Neural-network predictions for real and hypothetical materials (not first-principles results)

amorphous In22S78 by ML-r²SCAN+rVV10 (remark: a learned potential made the glass) -> dens. 3.3 g/cc
amorphous Y2O3-SiO2-HfO2 (34.6 mol% SiO2 and 15 mol% HfO2, balance Y2O3) by ML-r²SCAN+rVV10 (remark: a learned potential made the glass) -> dens. 5.1 g/cc
amorphous Ni91Al9 oxynitride with 11% N by ML-r²SCAN+rVV10 (remark: a learned potential made the glass) -> dens. 5.5 g/cc
amorphous Ga2O3-P2O5-In2O3 (20 mol% P2O5 and 17 mol% In2O3, balance Ga2O3) by ML-r²SCAN+rVV10 (remark: a learned potential made the glass) -> dens. 4.8 g/cc
amorphous MgO-TiO2-ZrO2 (34 mol% TiO2 and 18 mol% ZrO2, balance MgO) by ML-r²SCAN+rVV10 (remark: a learned potential made the glass) -> dens. 4.0 g/cc
amorphous TiO2-Nb2O5-La2O3 (17.6 mol% Nb2O5 and 8.2 mol% La2O3, balance TiO2) by ML-r²SCAN+rVV10 (remark: a learned potential made the glass) -> dens. 4.5 g/cc
amorphous Zn0.87In0.13O1.065 by ML-r²SCAN+rVV10 (remark: a learned potential made the glass) -> dens. 5.8 g/cc
amorphous Sn80Si11Sb9 oxide by ML-r²SCAN+rVV10 (remark: a learned potential made the glass) -> dens. 6.0 g/cc
amorphous Nb10P15Ti75 by ML-DFT (r2SCAN) (remark: a learned potential made the glass) -> dens. 5.0 g/cc
amorphous Al0.88Ti0.07Hf0.05O1.56 by ML-r²SCAN+rVV10 (remark: a learned potential made the glass) -> dens. 3.7 g/cc
amorphous Nb2O5-ZrO2 (41.3 mol% ZrO2, balance Nb2O5) by ML-r²SCAN+rVV10 (remark: a learned potential made the glass) -> dens. 4.6 g/cc
amorphous Zn48Al28Si19As5 oxide by ML-r²SCAN+rVV10 (remark: a learned potential made the glass) -> dens. 4.0 g/cc
amorphous Si0.8Ge0.18Al0.02O1.99 by ML-r²SCAN+rVV10 (remark: a learned potential made the glass) -> dens. 2.5 g/cc
amorphous SnO2-HfO2-In2O3 (40.2 mol% HfO2 and 11.7 mol% In2O3, balance SnO2) by ML-r²SCAN+rVV10 (remark: a learned potential made the glass) -> dens. 7.7 g/cc
amorphous Sb18Si12Ag7Se63 by ML-r²SCAN+rVV10 (remark: a learned potential made the glass) -> dens. 4.7 g/cc
amorphous P68In14Si12Zn6 oxide by ML-r²SCAN+rVV10 (remark: a learned potential made the glass) -> dens. 3.0 g/cc
amorphous Y2O3-Ta2O5-Al2O3 (43 mol% Ta2O5 and 12 mol% Al2O3, balance Y2O3) by ML-r²SCAN+rVV10 (remark: a learned potential made the glass) -> dens. 6.5 g/cc
amorphous Ge35Zr17Te43Se5 by ML-r²SCAN+rVV10 (remark: a learned potential made the glass) -> dens. 5.5 g/cc
amorphous Ge17In11Se72 by ML-r²SCAN+rVV10 (remark: a learned potential made the glass) -> dens. 4.5 g/cc
amorphous As7Mg41S28Se24 by ML-r²SCAN+rVV10 (remark: a learned potential made the glass) -> dens. 3.3 g/cc
amorphous Ge9Sb33Se58 by ML-r²SCAN+rVV10 (remark: a learned potential made the glass) -> dens. 5.0 g/cc
amorphous SiO2-ZnO-MgO (31 mol% ZnO and 10 mol% MgO, balance SiO2) by ML-r²SCAN+rVV10 (remark: a learned potential made the glass) -> dens. 3.1 g/cc
amorphous N64Si22Y14 oxide by ML-r²SCAN+rVV10 (remark: a learned potential made the glass) -> dens. 3.4 g/cc
amorphous Ge33Sb23Te44 by ML-r²SCAN+rVV10 (remark: a learned potential made the glass) -> dens. 5.7 g/cc
amorphous B15Zr85 by ML-DFT (r2SCAN) (remark: a learned potential made the glass) -> dens. 6.4 g/cc
amorphous La2O3-TiO2-Y2O3 (31.9 mol% TiO2 and 15.1 mol% Y2O3, balance La2O3) by ML-r²SCAN+rVV10 (remark: a learned potential made the glass) -> dens. 5.7 g/cc
amorphous Nb42P26Zn23Al9 oxide by ML-r²SCAN+rVV10 (remark: a learned potential made the glass) -> dens. 3.9 g/cc
amorphous Ta0.79Ga0.12Ba0.09O2.245 by ML-r²SCAN+rVV10 (remark: a learned potential made the glass) -> dens. 7.1 g/cc
amorphous Ge17Sb22Se61 by ML-r²SCAN+rVV10 (remark: a learned potential made the glass) -> dens. 4.7 g/cc
amorphous S27Sb13Te60 by ML-r²SCAN+rVV10 (remark: a learned potential made the glass) -> dens. 5.1 g/cc
amorphous Mo75Ge19Ga6 oxide by ML-r²SCAN+rVV10 (remark: a learned potential made the glass) -> dens. 4.4 g/cc
amorphous B0.81Hf0.19O1.595 by ML-r²SCAN+rVV10 (remark: a learned potential made the glass) -> dens. 3.5 g/cc